Machine-learning estimates, not calculations

1. film of TiO2(101) [I41/amd] on K2Se3(100) [Cmc21]: ML-estimated r2SCAN+rVV10 interface separation energy 0.54 J/m2
2. film of ZrTe2(0001) [P-3m1] on LuPd(110) [Pm-3m]: ML-estimated r2SCAN+rVV10 interface separation energy 1.59 J/m2
3. I-43d Y2C3(110) on P4/nmm LaCuOS(102): ML-estimated r2SCAN+rVV10 (remark: this method failed a lab check: work of separation) interface separation energy 1.51 J/m2
4. I-4 ZnGa2Se4(100) on I-42d ZnGeAs2(100): ML-estimated r2SCAN+rVV10 interface separation energy 0.79 J/m2
5. P6/mmm FeSn(0001) on P63mc BeO(11-20): ML-estimated r2SCAN+rVV10 (remark: this method failed a lab check: work of separation) interface separation energy 0.76 J/m2
6. film of BaAg2(011) [Imma] on BaHBr(001) [P4/nmm]: ML-estimated r2SCAN+rVV10 (remark: this method failed a lab check: work of separation) interface separation energy 0.33 J/m2
7. Fm-3m ZrN(100) on P63/mmc Ho(10-11): ML-estimated r2SCAN+rVV10 interface separation energy 2.22 J/m2
8. film of Y3Ge4(001) [Cmcm] on ZrTe3(001) [P21/m]: ML-estimated r2SCAN+rVV10 interface separation energy 1.05 J/m2